Estimated by a model fitted to DFT

According to estimated hybrid DFT (HSE06), a defect pair of a Pd dopant on a C site and a vanadium dopant on a C site in 4H-SiC has a pairing energy ((Pd<sub>C</sub>-vanadium<sub>C</sub>)<sup>2-</sup> formed from Pd<sub>C</sub><sup>-</sup> + vanadium<sub>C</sub><sup>-</sup>, positive = bound) of 0.74 eV.